Machine-learning estimates, not calculations

| Crystal | Theory | Remark | Result |
|---|---|---|---|
| cubic ZnGa2O4(100)/PbFCl-type BaHCl(001) | ML-r2SCAN+rVV10 | - | separation work 1.01 J m⁻² |
| Cmcm ScGe(010) on P4/mmm CuAu(110) | ML-r2SCAN+rVV10 | - | separation work 2.36 J m⁻² |
| chalcopyrite AgAlTe2(110)/β-TeO3(11-20) | ML-r2SCAN+rVV10 | - | separation work 2.28 J m⁻² |
| P63/mmc Cr2AlC(0001) on P63/mmc Ru(10-10) | ML-r2SCAN+rVV10 | - | separation work 5.85 J m⁻² |
| hexagonal Cd(0001)/bcc Nb(110) | ML-r2SCAN+rVV10 | - | separation work 2.55 J m⁻² |
| fcc Cu(111)/cubic LaPt2(100) | ML-r2SCAN+rVV10 | - | separation work 2.82 J m⁻² |
| Ag(001) on C(111) (diamond structure) | ML-r2SCAN+rVV10 | this method failed its lab check | ideal work of separation (W_sep) 0.94 J m⁻² |
| hexagonal Ti(0001)/hexagonal Sc5Ge3(0001) | ML-r2SCAN+rVV10 | - | separation work 3.33 J m⁻² |
| CuZn(110) on LaScO3(010) (orthorhombic perovskite structure) | ML-r2SCAN+rVV10 | this method failed a lab check: a work of adhesion's change between two substrates | ideal work of separation (W_sep) 1.37 J m⁻² |
| hexagonal GaN(0001)A/β-Zr2N2S(0001) | ML-r2SCAN+rVV10 | - | separation work 3.02 J m⁻² |
| tetragonal ZrH2(101)/tetragonal WSi2(101) | ML-r2SCAN+rVV10 | - | separation work 2.62 J m⁻² |
| bcc Li(110)/tetragonal SnO2(100) | ML-r2SCAN+rVV10 | this method failed a lab check: work of separation | separation work 2.96 J m⁻² |
| cubic Si(100)/tetragonal Bi2OS2(001) | ML-r2SCAN+rVV10 | - | separation work 1.24 J m⁻² |
| Pm-3m ThRh3(110) on Pbcn Rh2S3(001) | ML-r2SCAN+rVV10 | this method failed a lab check: work of separation | separation work 3.27 J m⁻² |
| Hf-terminated aluminium diboride-type HfB2(0001) with a Pt(111) overlayer | ML-r2SCAN+rVV10 | this method has passed no lab check, and failed one on pairs that react | ideal work of separation (W_sep) 6.34 J m⁻² |
| X2 oxyorthosilicate-type Y2SiO5(−111) with a CuAu(101) overlayer | ML-r2SCAN+rVV10 | this method failed a lab check: a work of adhesion's change between two substrates | ideal work of separation (W_sep) 1.03 J m⁻² |